Crystal, Space group, Case, Functional, Remark, Result
AlSbO4, C2/m, Ag on Sb's site, "an ML model of the study of a defect (r2SCAN, against HSE06's band edges)", further charges may be stable, ΔHf of the defect at EF = E_VBM + Eg/2 in its most favorable growth limit 5.07 eV
Ag2 Cs2 S2 Se4 Ti1, P4_2/mmc, "vacant selenium site (Va_Se), in the growth that favours it most", ML-r2SCAN+rVV10 with HSE06 band edges, further charges may be stable, defect formation enthalpy with the Fermi energy at midgap 0.68 eV
ordered Cd0.5Zn0.5Se, Cm, "lithium at the cadmium position (Li_Cd), in the growth that favours it most", ML-r2SCAN+rVV10 with HSE06 band edges, further charges may be stable, defect formation enthalpy with the Fermi energy at midgap 0.10 eV
Ca1 S1, P6_3/mmc, silver at an interstitial site (Ag_i), "an ML model of the study of a defect (r2SCAN, against HSE06's band edges)", further charges may be stable, ΔHf of the defect at EF = E_VBM + Eg/2 in its most favorable growth limit 2.34 eV
γ-Mg2GeO4, -, "cadmium at the germanium position (Cd_Ge), in the growth that favours it most", ML-r2SCAN with HSE06 band edges, further charges may be stable, defect formation enthalpy with the Fermi energy at midgap 4.10 eV
Ca3 In1 O3 P1, P6_3/mmc, "vacant oxygen site (Va_O), in the growth that favours it most", ML-r2SCAN with HSE06 band edges, further charges may be stable, defect formation enthalpy with the Fermi energy at midgap 1.30 eV
Mg3P2, Ia-3, "interstitial Br, in the growth that favours it most", ML-r2SCAN with HSE06 band edges, further charges may be stable, defect formation enthalpy with the Fermi energy at midgap 2.50 eV
BeO, P63mc, "Cl on O's site, in the growth that favours it most", ML-r2SCAN with HSE06 band edges, further charges may be stable, defect formation enthalpy with the Fermi energy at midgap 2.86 eV